Output of a DFT surrogate for possibly hypothetical materials (not first-principles results)

| Compound | Theory | Remark | eWF [eV] |
|---|---|---|---|
| AlTa electrode on amorphous SiO₂ | ML-r²SCAN | a learned potential made the glass; this method failed a lab check | 4.01 |
| La3W on amorphous Al2O3 with 7 O/nm² between them | ML-r²SCAN | a learned potential made the glass; this method failed a lab check | 3.09 |
| Nb3W on amorphous Al2O3 | ML-r²SCAN | a learned potential made the glass; this method failed a lab check | 3.88 |
| crystalline ReRu electrode on amorphous HfO₂, interfacial oxygen 2 nm⁻² | ML-r²SCAN | a learned potential made the glass; this method failed a lab check | 4.56 |